Estimated by a model fitted to DFT

Q: What does ML-predicted r2SCAN+rVV10 give for Pb(111) on top of Ti$_{2}$N(101) (anti-rutile type) (remark: this method has passed no lab check, and failed one on pairs that react)?
A: The separation work is 1.99 J/m2.

Task: estimate the ML-predicted r2SCAN+rVV10 result for an ErMg(110) (Pm$\bar{3}$m)/Ca$_{2}$Al$_{2}$O$_{5}$(010) (Ima2) stack (remark: this method failed a lab check: work of separation).
Answer: ideal work of separation (W$_{sep}$) 2.27 J/m2

Q: What does ML-predicted r2SCAN+rVV10 give for a TaAs$_{2}$(10$\bar{1}$) (C2/m)/V$_{3}$Ge(111) (Pm$\bar{3}$n) stack?
A: The ideal work of separation (W$_{sep}$) is 3.18 J/m2.

Task: estimate the ML-predicted r2SCAN+rVV10 result for Co(0001) on top of MgF$_{2}$(100) (rutile type) (remark: this method failed a lab check: a work of adhesion's change between two substrates).
Answer: separation work 0.37 J/m2

Q: What does ML-predicted r2SCAN+rVV10 give for a Cd(0001) (P6$_{3}$/mmc)/YRh$_{2}$(110) (Fd$\bar{3}$m) stack?
A: The ideal work of separation (W$_{sep}$) is 2.54 J/m2.

Task: estimate the ML-predicted r2SCAN+rVV10 result for a Ti$_{8}$Se$_{3}$(001) (C2/m)/Rh$_{2}$P(110) (Fm$\bar{3}$m) stack.
Answer: ideal work of separation (W$_{sep}$) 3.29 J/m2

Q: What does ML-predicted r2SCAN+rVV10 give for a NiAl(110) (Pm$\bar{3}$m)/V$_{8}$N(100) (P4$_{2}$/mnm) stack?
A: The ideal work of separation (W$_{sep}$) is 4.28 J/m2.

Q: What does ML-predicted r2SCAN+rVV10 give for a Pt$_{2}$Si(100) (I4/mmm)/YPd$_{3}$(111) (Pm$\bar{3}$m) stack?
A: The ideal work of separation (W$_{sep}$) is 3.14 J/m2.

Q: What does ML-predicted r2SCAN+rVV10 give for a La(0001) (P6$_{3}$/mmc)/Mo(111) (Im$\bar{3}$m) stack?
A: The ideal work of separation (W$_{sep}$) is 3.15 J/m2.

Task: estimate the ML-predicted r2SCAN+rVV10 result for an Ag(100) (Fm$\bar{3}$m)/RuAl(111) (Pm$\bar{3}$m) stack.
Answer: ideal work of separation (W$_{sep}$) 2.72 J/m2

Task: estimate the ML-predicted r2SCAN+rVV10 result for P-6m2 WN(0001) on Pmmn Cu3Al(021).
Answer: ideal work of separation (W$_{sep}$) 4.7 J/m2

Task: estimate the ML-predicted r2SCAN+rVV10 result for Ce(111) on Ti-ended CaTiO3(010) (orthorhombic perovskite structure) (remark: this method failed a lab check: a work of adhesion's change between two substrates).
Answer: separation work 2.27 J/m2

Task: estimate the ML-predicted r2SCAN+rVV10 result for a La(111) (Fm$\bar{3}$m)/ZrSiSe(001) (P4/nmm) stack.
Answer: ideal work of separation (W$_{sep}$) 1.72 J/m2

Q: What does ML-predicted r2SCAN+rVV10 give for an YH$_{2}$(111) (Fm$\bar{3}$m)/Fe$_{2}$O$_{3}$(01$\bar{1}$2) (R$\bar{3}$c) stack (remark: this method failed a lab check: work of separation)?
A: The ideal work of separation (W$_{sep}$) is 1.79 J/m2.

Task: estimate the ML-predicted r2SCAN+rVV10 result for an YN(100) (Fm$\bar{3}$m)/C(100) (Fd$\bar{3}$m) stack.
Answer: ideal work of separation (W$_{sep}$) 1.83 J/m2

Q: What does ML-predicted r2SCAN+rVV10 give for a Ta$_{2}$N(11$\bar{2}$$\bar{1}$) (P$\bar{3}$1m)/VIr$_{3}$(111) (Pm$\bar{3}$m) stack?
A: The ideal work of separation (W$_{sep}$) is 4.94 J/m2.

Q: What does ML-predicted r2SCAN+rVV10 give for a K(100) (Im$\bar{3}$m)/GdTaO$_{4}$(001) (P2/c) stack (remark: this method failed a lab check: work of separation)?
A: The ideal work of separation (W$_{sep}$) is 0.79 J/m2.

Q: What does ML-predicted r2SCAN+rVV10 give for Pna21 MgSiN2(010) on Immm Li2PdO2(001)?
A: The ideal work of separation (W$_{sep}$) is 1.03 J/m2.

Task: estimate the ML-predicted r2SCAN+rVV10 result for an Ag(100) (Fm$\bar{3}$m)/TaS$_{3}$(10$\bar{2}$) (P2$_{1}$/m) stack.
Answer: ideal work of separation (W$_{sep}$) 0.59 J/m2

Q: What does ML-predicted r2SCAN+rVV10 give for an Ag$_{2}$F(10$\bar{1}$0) (P$\bar{3}$m1)/Ba$_{2}$ZnN$_{2}$(001) (I4/mmm) stack (remark: this method failed a lab check: work of separation)?
A: The ideal work of separation (W$_{sep}$) is 1.58 J/m2.

Q: What does ML-predicted r2SCAN+rVV10 give for CuZn(110) on LaAlO3(10−14) (rhombohedral perovskite structure) (remark: this method failed a lab check: a work of adhesion's change between two substrates)?
A: The separation work is 1.09 J/m2.

Q: What does ML-predicted r2SCAN+rVV10 give for a V$_{3}$B$_{2}$(201) (P4/mbm)/ScAs(100) (Fm$\bar{3}$m) stack?
A: The ideal work of separation (W$_{sep}$) is 2.33 J/m2.

Q: What does ML-predicted r2SCAN+rVV10 give for a Cs(110) (Im$\bar{3}$m)/TaRu(101) (P4/mmm) stack?
A: The ideal work of separation (W$_{sep}$) is 0.87 J/m2.

Task: estimate the ML-predicted r2SCAN+rVV10 result for a Ni$_{3}$Se$_{2}$(01$\bar{1}$2) (R32)/KYS$_{2}$(10$\bar{1}$4) (R$\bar{3}$m) stack (remark: this method failed a lab check: work of separation).
Answer: ideal work of separation (W$_{sep}$) 0.42 J/m2

Task: estimate the ML-predicted r2SCAN+rVV10 result for a RuAl(100) (Pm$\bar{3}$m)/VRh$_{3}$(110) (Pm$\bar{3}$m) stack.
Answer: ideal work of separation (W$_{sep}$) 5.53 J/m2

Task: estimate the ML-predicted r2SCAN+rVV10 result for a MoB(001) (I4$_{1}$/amd)/CaI$_{2}$(0001) (P$\bar{3}$m1) stack (remark: this method failed a lab check: work of separation).
Answer: ideal work of separation (W$_{sep}$) 0.26 J/m2

Q: What does ML-predicted r2SCAN+rVV10 give for a LaSn$_{3}$(111) (Pm$\bar{3}$m)/PtSe$_{2}$(0001) (P$\bar{3}$m1) stack?
A: The ideal work of separation (W$_{sep}$) is 0.77 J/m2.

Q: What does ML-predicted r2SCAN+rVV10 give for an Yb(111) (Fm$\bar{3}$m)/TiH$_{2}$(101) (I4/mmm) stack?
A: The ideal work of separation (W$_{sep}$) is 1.57 J/m2.

Q: What does ML-predicted r2SCAN+rVV10 give for P63/mmc WS2(0001) on R-3 ZnPdF6(0001)?
A: The ideal work of separation (W$_{sep}$) is 0.37 J/m2.

Q: What does ML-predicted r2SCAN+rVV10 give for a PtGe$_{2}$(110) (Pnnm)/Cu(100) (Fm$\bar{3}$m) stack?
A: The ideal work of separation (W$_{sep}$) is 2.28 J/m2.

Q: What does ML-predicted r2SCAN+rVV10 give for a Rh(100) (Fm$\bar{3}$m)/CoGe$_{2}$(201) (Cmce) stack?
A: The ideal work of separation (W$_{sep}$) is 4.2 J/m2.

Task: estimate the ML-predicted r2SCAN+rVV10 result for a ZrSi$_{2}$(001) (Cmcm)/SnS$_{2}$(0001) (P$\bar{3}$m1) stack (remark: this method failed a lab check: work of separation).
Answer: ideal work of separation (W$_{sep}$) 1.56 J/m2